None of the values below was calculated or measured; each is a machine-learned estimate of what the named method would yield. Some random noise has been added.

With the surrogate hybrid DFT (HSE06) functional, the binding energy (positive if they attract) (between neutral defects) for Mn on Ge's site next to interstitial B in zinc-blende SiGe (F-43m, an ordered alloy) works out to 3.4 eV.
The value we adopt for the surrogate hybrid DFT (HSE06) binding energy of the complex (positive if bound) for neutral defects of the (Nb_i + Ta_i) complex in m-hafnium oxide is 0.21 eV.
With the surrogate DFT (r2SCAN) functional, the interfacial segregation energy for interstitial aluminum in the interfacial region of Sb (arsenic type)/Si(001) (remark: an idealized interface) works out to -2.58 eV.
For a system consisting of the Be_Si substitutional defect at the interface of Si(001) with an overlayer of Cu (fcc) (remark: an idealized interface), the surrogate DFT (r2SCAN) dopant segregation energy is about -1.6 eV.
For the defect in elemental silicon-I made by adding an extra carbon atom between lattice sites to the vacancy-centred B3V cluster (remark: all defects neutral), the interstitial trapping energy expected from surrogate hybrid DFT (HSE06) is about 3.8 eV.
In the surrogate hybrid DFT (HSE06) description of interstitial Cu complexed with a missing Ga atom in zincblende gallium monoarsenide (F-43m), the binding energy E_b for neutral defects (positive means attraction) is 3.8 eV.
For the complex formed by La substituting for Zn and a B interstitial in zinc-blende TeZn, we find the surrogate hybrid DFT (HSE06) binding energy (positive if they attract) (between neutral defects) to be 1.5 eV.
Note on TiAl(101) deposited over fluorine at a coverage of 1/4 ML on TaN-terminated ε-Fe2N-structured Ta2N(11-21) (remark: not checked against measurements): relaxed film-substrate work of separation with surrogate DFT (r2SCAN) is about 1.6 J m⁻².
For reference, the surrogate DFT (r2SCAN) best-site segregation energy (interface minus semiconductor interior) for a single selenium atom replacing Si at an interface site in the TiSi (FeB type)/SiGe(110) stack (remark: an idealized interface) is about -2.9 eV.
Note on Au(111) on BaO-terminated cubic perovskite-structured BaZrO3(001) with 2.3 atoms/nm² of chlorine between them (remark: not checked against measurements): separation energy per unit area (after relaxation, impurity kept on the side that minimizes the energy) with surrogate DFT (r2SCAN) is 0.12 J m⁻².
If you need the E_b for neutral pair from neutral constituents (positive means attraction) for the Ru_i-H_Se associate in 2H-WSe2 (P6_3/mmc), surrogate hybrid DFT (HSE06) gives 2.15 eV.
The surrogate hybrid DFT (HSE06) binding energy (drop in energy from two distant neutral defects to one neutral pair) for one iron atom adsorbed on the sheet in the first coordination shell of bromine substituting for S in MoS2 monolayer is 1.67 eV.
[surrogate hybrid DFT (HSE06)] The binding energy (neutral pair relative to its separate neutral parts, positive if bound) for an adsorbed cobalt atom immediately neighbouring an added carbon atom on top of the layer in MoTe2 monolayer is 0.38 eV.
